A fitted model's guesses for possibly hypothetical materials (not first-principles results):

When WV2Nb2 (space group Cmcm, no. 63) is calculated with ML-r2SCAN, from the Fermi surface, the mean plasma frequency is 4.74 eV. When PrTiAl2ZnGe3 (space group P-3m1) is calculated with ML-DFT (r2SCAN), the ħω_p is 3.37 eV.